According to ML-r²SCAN+rVV10, HgY3Te2 (Immm, no. 71) has a ratio of absorption cross-section to particle volume for a small sphere suspended in water at wavelengths of 400 to 700 nm of 19.7 μm²/μm³.
At the ML-r2SCAN level, V2MnSi6 (P6222) shows a ratio of absorption cross-section to particle volume for a small sphere suspended in water at wavelengths of 400 to 700 nm of 7.26 μm²/μm³.
At the ML-r2SCAN level, Cu2NiYB (P4/mmm, no. 123) shows a ratio of absorption cross-section to particle volume for a small sphere suspended in water at wavelengths of 400 to 700 nm of 20.0 μm²/μm³.
According to ML-r2SCAN, Au4Pd6ZnAl2Sc6 (I4/mmm, no. 139) has a ratio of absorption cross-section to particle volume for a small sphere suspended in water at wavelengths of 400 to 700 nm of 21.9 μm²/μm³.
At the ML-r2SCAN level, Hf15ThNi2Ge16Os (Cm) shows a ratio of absorption cross-section to particle volume for a small sphere suspended in water at wavelengths of 400 to 700 nm of 12.6 μm²/μm³.
At the ML-r2SCAN level, BaSrNiGe3 (P-3m1) shows a ratio of absorption cross-section to particle volume for a small sphere suspended in water at wavelengths of 400 to 700 nm of 16.0 μm²/μm³.
At the ML-r2SCAN level, Au5Cu2Ge (Pbam) shows a ratio of absorption cross-section to particle volume for a small sphere suspended in water at wavelengths of 400 to 700 nm of 20.3 μm²/μm³.
According to ML-r2SCAN, LaNi2Cu (R3m) has a ratio of absorption cross-section to particle volume for a small sphere suspended in water at wavelengths of 400 to 700 nm of 16.2 μm²/μm³.
According to ML-r2SCAN, CuRhWV (I-4m2, no. 119) has a ratio of absorption cross-section to particle volume for a small sphere suspended in water at wavelengths of 400 to 700 nm of 9.2 μm²/μm³.
According to ML-r2SCAN, Zr2V4Ga3N3 (C2/c) has a ratio of absorption cross-section to particle volume for a small sphere suspended in water at wavelengths of 400 to 700 nm of 13.6 μm²/μm³.
At the ML-r2SCAN level, RhPd2Co2 (P4mm, no. 99) shows a ratio of absorption cross-section to particle volume for a small sphere suspended in water at wavelengths of 400 to 700 nm of 12.5 μm²/μm³.
At the ML-r2SCAN level, PtAu6Sn (Cm) shows a ratio of absorption cross-section to particle volume for a small sphere suspended in water at wavelengths of 400 to 700 nm of 19.9 μm²/μm³.
At the ML-r2SCAN level, Sc4Sn3Ge21Rh16 (P3, no. 143) shows a ratio of absorption cross-section to particle volume for a small sphere suspended in water at wavelengths of 400 to 700 nm of 10.2 μm²/μm³.
At the ML-r2SCAN level, MnAlPd6Ba2 (R-3m, no. 166) shows a ratio of absorption cross-section to particle volume for a small sphere suspended in water at wavelengths of 400 to 700 nm of 17.4 μm²/μm³.
According to ML-r2SCAN, Sc2NiIr (Fm-3m) has a ratio of absorption cross-section to particle volume for a small sphere suspended in water at wavelengths of 400 to 700 nm of 20.9 μm²/μm³.
At the ML-r2SCAN level, Be13La (Fm-3c, no. 226) shows a ratio of absorption cross-section to particle volume for a small sphere suspended in water at wavelengths of 400 to 700 nm of 14.8 μm²/μm³.